Estimated by a model fitted to DFT

- 2H-AlN, Cl-on-N substitution neighboring a Hf-on-Al substitution (Cl(N)–Hf(Al)): ML-predicted HSE06 hybrid DFT binding energy (positive if they attract) (Cl_N(+1) + Hf_Al(+1) → Cl_N–Hf_Al(+2)) 0.19 eV
- diamond cubic Si, substitutional Bi neighboring an interstitial Cl atom (Bi(Si)–Cl(i)): estimated HSE06 hybrid DFT binding energy (positive if they attract) (Bi_Si(0) + Cl_i(0) → Bi_Si–Cl_i(0)) 0.58 eV
- zinc-blende ZnSe (space group F-43m), Al on Zn's site next to Y on Zn's site: ML-HSE06 hybrid DFT binding energy (positive if they attract) (between neutral defects) -0.27 eV
- B4 ZnO, Na-on-Zn substitution neighboring an interstitial N atom (Na(Zn)–N(i)): estimated HSE06 hybrid DFT binding energy (positive if they attract) (Na_Zn(-1) + N_i(+1) → Na_Zn–N_i(0)) 1.01 eV
- tetragonal SrTiO3 (space group I4/mcm), As on Sr's site next to interstitial Cu: estimated HSE06 hybrid DFT binding energy (positive if they attract) (Fermi level at mid-gap) 0.56 eV
- alpha-Al2O3 (space group R-3c), As-on-Al substitution neighboring a C-on-Al substitution (As(Al)–C(Al)): surrogate HSE06 hybrid DFT binding energy (positive if they attract) (As_Al(-2) + C_Al(-1) → As_Al–C_Al(-3)) 2.35 eV
- hexagonal La2O3 (space group P-3m1), Hf on La's site next to P on La's site: ML-estimated HSE06 hybrid DFT binding energy (positive if they attract) (Hf_La(0) + P_La(-3) → Hf_La–P_La(-3)) 0.81 eV
- alpha-Ge, interstitial Cl atom neighboring an interstitial Co atom (Cl(i)–Co(i)): estimated HSE06 hybrid DFT binding energy (positive if they attract) (Cl_i(+1) + Co_i(+1) → Cl_i–Co_i(+2)) 0.07 eV
- tetragonal rutile SnO2, Sc-on-Sn substitution neighboring a Sn vacancy (Sc(Sn)–V(Sn)): estimated HSE06 hybrid DFT binding energy (positive if they attract) (Sc_Sn(-1) + v_Sn(-3) → Sc_Sn–v_Sn(-4)) -0.32 eV
- hexagonal BN, S-on-N substitution neighboring an interstitial K atom (S(N)–K(i)): ML-HSE06 hybrid DFT binding energy (positive if they attract) (Fermi level at the valence band's top) -1.11 eV
- sinoite (Si2N2O), C-on-N substitution neighboring a Ta-on-Si substitution (C(N)–Ta(Si)): estimated HSE06 hybrid DFT binding energy (positive if they attract) (Fermi level at mid-gap) 1.37 eV
- zinc-blende GaAs, Be-on-Ga substitution neighboring an interstitial H atom (Be(Ga)–H(i)): ML-HSE06 hybrid DFT binding energy (positive if they attract) (Be_Ga(-1) + H_i(+1) → Be_Ga–H_i(0)) 0.74 eV